Note: every value here is a machine-learned estimate of the named method's result; none was calculated or measured. Some random noise has been added.

System: Zr on Si's site next to interstitial Zr in Si2N2O (Cmc21); functional: ML-estimated hybrid DFT (HSE06); binding energy (positive if they attract) (between neutral defects): 1.2 eV.
This section concerns S-site As complexed with a vanadium interstitial defect in 2H-molybdenum(IV) sulfide, whose pairing energy (neutral defects, energy released on pairing) in ML-estimated hybrid DFT (HSE06) is 1.9 eV.
As for a pair made of an interstitial Co atom and an interstitial C atom in zincblende aluminium arsenide, the binding energy (positive if they attract) (between neutral defects) with ML-estimated hybrid DFT (HSE06) comes out at 2.8 eV.
The segregation energy (minimum dopant energy over interface sites minus its energy within the semiconductor) for substitutional germanium on the Si site at the interface between Pt3Pb and silicon(100) (remark: an idealized interface), according to ML-estimated DFT (r2SCAN), is about -0.2 eV.
Within ML-estimated DFT (r2SCAN), the segregation energy (energy change on moving the dopant from inside the semiconductor to its most stable interface site) for a single scandium interstitial at the buried interface of silver-covered germanium(100) (remark: an idealized interface) comes to about -1.94 eV.
In the case of Mn on Al's site next to interstitial Fe in zinc-blende AlAs (F-43m), the binding energy (positive if they attract) (between neutral defects) from ML-estimated hybrid DFT (HSE06) is about 1.7 eV.
ML-estimated r2SCAN+rVV10 puts the relaxed work of adhesion for the strontium(111)-on-ditungsten boride (101) interface carrying hydrogen at an areal density of 4.1 nm^-2 (remark: this method has passed no lab check, and failed one on pairs that react) at 2.78 J/m2.
The ML-estimated hybrid DFT (HSE06) E_bind (neutral pair from neutral constituents, energy cost of separating the pair) for the N-Zr pair (N(O)–Zr(Al)) in rhombohedral lanthanum aluminate is about 3.6 eV.
Modelling substitutional gallium on the Si site where Au3Zn (relaxed from COD 1510522) meets silicon(111) (remark: an idealized interface) with ML-estimated DFT (r2SCAN), one finds that the interfacial dopant segregation energy is -0.5 eV.
[ML-estimated r2SCAN+rVV10] The relaxed separation work for rhenium(0001) on β-silicon nitride-type silicon nitride (0001) with carbon at 0.57 monolayer coverage where the two meet (remark: this method failed its lab check) is 3.36 J/m2.
Modelling lanthanum(001) in contact with Hf-ended strontium hafnate (101) across an interface containing chlorine at a coverage of 0.33 ML (remark: this method failed a lab check: a work of adhesion's change between two substrates) with ML-estimated r2SCAN+rVV10, one finds that the relaxed separation work is 1.6 J/m2.
